Estimates, from a fitted model

Each compound, then its ML-estimated v_L [km/s]
NbPPt (space group Pnma, No. 62) 5.2
Al2HfO5 7.2
Ni4Sb11.25Si0.75 4.3
K2LiYb6F21 4.6
Ba2CdSb2 3.2
La3NbZnNi5Sb5 4.5
Ba2MgP2 4.1
CaNd2B6H2O14 6.4
LaAgTe2 (space group P-421m, No. 113) 3.3
Mo5Pt4P4 5.1
Eu0.6Ga0.4I3 2.1
Mn1.071Ag0.02Zn0.009Te0.96Se0.04 3.6
Y0.01Zn2.99Bi0.31Sb1.69 3.5
Ag3V 4.0
Zr0.9Er0.1Mo2 5.5
Cu2Ga0.12Ge0.88Se3 3.6
TaRu3Se6 4.3
Er4Al12Fe 5.7
Mg3Se2 4.9
ZrRhMn (space group P63/mmc, No. 194) 5.1
HfMoAu (space group P63/mmc, No. 194) 4.4